Machine-learning estimates for possibly hypothetical materials

When non-crystalline Zr0.7Y0.3O1.85 is calculated with ML-r²SCAN with HSE06's shift (remark: a learned potential made the glass; this method failed a lab check), the predicted Tauc optical gap is 5.17 eV.
We ran ML-r²SCAN with HSE06's shift on non-crystalline As17Ge24Se59 (remark: a learned potential made the glass; this method failed a lab check) and found that its predicted Tauc optical gap is 1.53 eV.
We ran ML-r²SCAN with HSE06's shift on a-Hf0.8As0.2 (remark: a learned potential made the glass; this method failed a lab check) and found that its predicted Tauc optical gap is 2.78 eV.
We ran ML-r²SCAN with HSE06's shift on amorphous Ge3Se31Te66 (remark: a learned potential made the glass; this method failed a lab check) and found that its predicted Tauc optical gap is 0.61 eV.